tantalum titanium silicon oxide glass (Ti/(Ta+Ti+Si) = 0.43, Si/(Ta+Ti+Si) = 0.08) was studied in ML-r²SCAN+rVV10 (remark: a learned potential made the glass), where its modulus of elasticity equals 96 GPa.
Within ML-r²SCAN+rVV10, barium silicon lutetium oxide glass (Si/(Ba+Si+Lu) = 0.24, Lu/(Ba+Si+Lu) = 0.23) (remark: a learned potential made the glass) is found to have a modulus of elasticity of 55 GPa.
amorphous Ge27S49Se24 was studied in ML-r²SCAN+rVV10 (remark: a learned potential made the glass), where its modulus of elasticity equals 13 GPa.
Within ML-r²SCAN+rVV10, Fe-Se-Te glass (36 at.% Se and 26 at.% Te, balance Fe) (remark: a learned potential made the glass) is found to have a modulus of elasticity of 29 GPa.
Within ML-r²SCAN+rVV10, amorphous Sb66B12Hf11Ge11 oxynitride with 54% N (remark: a learned potential made the glass) is found to have a modulus of elasticity of 72 GPa.
Si-Ge-O glass (cation ratio Si:Ge = 81:19) was studied in ML-r²SCAN+rVV10 (remark: a learned potential made the glass), where its modulus of elasticity equals 63 GPa.
Within ML-r²SCAN+rVV10, Se-As-Sb glass (11 at.% As and 3 at.% Sb, balance Se) (remark: a learned potential made the glass) is found to have a modulus of elasticity of 13 GPa.
Within ML-r²SCAN+rVV10, amorphous P95Au5 oxide (remark: a learned potential made the glass) is found to have a modulus of elasticity of 54 GPa.
hafnium yttrium aluminum oxide glass (Y/(Hf+Y+Al) = 0.38, Al/(Hf+Y+Al) = 0.16) was studied in ML-r²SCAN+rVV10 (remark: a learned potential made the glass), where its modulus of elasticity equals 134 GPa.
Within ML-r²SCAN, Fe-B-Si glass (10 at.% B and 9 at.% Si, balance Fe) (remark: a learned potential made the glass; the modulus is about 15% above a fully relaxed glass's) is found to have a modulus of elasticity of 158 GPa.
SiMgON glass (32.9 at.% Si, 4.5 at.% Mg, 46.9 at.% O and 15.6 at.% N) was studied in ML-r²SCAN+rVV10 (remark: a learned potential made the glass), where its modulus of elasticity equals 110 GPa.
BiAlON glass (34.5 at.% Bi, 10.9 at.% Al, 27.3 at.% O and 27.3 at.% N) was studied in ML-r²SCAN+rVV10 (remark: a learned potential made the glass), where its modulus of elasticity equals 58 GPa.
germanium indium aluminum silicon oxide glass (In/(Ge+In+Al+Si) = 0.23, Al/(Ge+In+Al+Si) = 0.11, Si/(Ge+In+Al+Si) = 0.09) was studied in ML-r²SCAN+rVV10 (remark: a learned potential made the glass), where its modulus of elasticity equals 75 GPa.
Al-S-Se-Sb glass (29 at.% S, 20 at.% Se and 14 at.% Sb, balance Al) was studied in ML-r²SCAN+rVV10 (remark: a learned potential made the glass), where its modulus of elasticity equals 45 GPa.
MgZrON glass (22.2 at.% Mg, 21.3 at.% Zr, 39.5 at.% O and 16.9 at.% N) was studied in ML-r²SCAN+rVV10 (remark: a learned potential made the glass), where its modulus of elasticity equals 136 GPa.
tantalum zirconium bismuth oxide glass (Ta0.77Zr0.12Bi0.11O2.33) was studied in ML-r²SCAN+rVV10 (remark: a learned potential made the glass), where its modulus of elasticity equals 91 GPa.
As-W-S-Se glass (31 at.% W, 21 at.% S and 16 at.% Se, balance As) was studied in ML-r²SCAN+rVV10 (remark: a learned potential made the glass), where its modulus of elasticity equals 56 GPa.
Within ML-r²SCAN+rVV10, AlTiGaON glass (16.3 at.% Al, 14.2 at.% Ti, 12.4 at.% Ga, 28.6 at.% O and 28.6 at.% N) (remark: a learned potential made the glass) is found to have a modulus of elasticity of 155 GPa.
Within ML-r²SCAN, Ni-Au-P glass (35 at.% Au and 15 at.% P, balance Ni) (remark: a learned potential made the glass; the modulus is about 15% above a fully relaxed glass's) is found to have a modulus of elasticity of 79 GPa.
Within ML-r²SCAN+rVV10, tin germanium gallium oxide glass (Ge/(Sn+Ge+Ga) = 0.21, Ga/(Sn+Ge+Ga) = 0.07) (remark: a learned potential made the glass) is found to have a modulus of elasticity of 114 GPa.
Within ML-r²SCAN+rVV10, amorphous H56N24B11Si9 at 2.261 g/cm³ (remark: a learned potential made the glass) is found to have a modulus of elasticity of 147 GPa.
Ge-Te-S glass (27 at.% Te and 23 at.% S, balance Ge) was studied in ML-r²SCAN+rVV10 (remark: a learned potential made the glass), where its modulus of elasticity equals 32 GPa.
Te-S-Sb-Ge glass (33 at.% S, 17 at.% Sb and 13 at.% Ge, balance Te) was studied in ML-r²SCAN+rVV10 (remark: a learned potential made the glass), where its modulus of elasticity equals 19 GPa.
Cu-Ni-N-Zr glass (20 at.% Ni, 12 at.% N and 6 at.% Zr, balance Cu) was studied in ML-r²SCAN (remark: a learned potential made the glass; the modulus is about 15% above a fully relaxed glass's), where its modulus of elasticity equals 94 GPa.
tantalum tellurium oxide glass (Te/(Ta+Te) = 0.44) was studied in ML-r²SCAN+rVV10 (remark: a learned potential made the glass), where its modulus of elasticity equals 69 GPa.
Within ML-r²SCAN+rVV10, amorphous Ta50Zn31Ge15Se4 oxide (remark: a learned potential made the glass) is found to have a modulus of elasticity of 86 GPa.
Within ML-r²SCAN+rVV10, boron silicon tantalum oxide glass (Si/(B+Si+Ta) = 0.28, Ta/(B+Si+Ta) = 0.14) (remark: a learned potential made the glass) is found to have a modulus of elasticity of 42 GPa.
Within ML-r²SCAN+rVV10, silicon aluminum barium oxide glass (Al/(Si+Al+Ba) = 0.34, Ba/(Si+Al+Ba) = 0.21) (remark: a learned potential made the glass) is found to have a modulus of elasticity of 66 GPa.
Al-Cu-Ta-Zr glass (33 at.% Cu, 24 at.% Ta and 8 at.% Zr, balance Al) was studied in ML-r²SCAN (remark: a learned potential made the glass; the modulus is about 15% above a fully relaxed glass's), where its modulus of elasticity equals 130 GPa.
C-H-Zr-N glass (23 at.% H, 17 at.% Zr and 8 at.% N, balance C, ρ = 1.893 g/cm³) was studied in ML-r²SCAN+rVV10 (remark: a learned potential made the glass), where its modulus of elasticity equals 122 GPa.
aluminum lanthanum zirconium oxide glass (La/(Al+La+Zr) = 0.38, Zr/(Al+La+Zr) = 0.23) was studied in ML-r²SCAN+rVV10 (remark: a learned potential made the glass), where its modulus of elasticity equals 105 GPa.
hafnium indium titanium oxide glass (Hf0.76In0.16Ti0.08O1.92) was studied in ML-r²SCAN+rVV10 (remark: a learned potential made the glass), where its modulus of elasticity equals 142 GPa.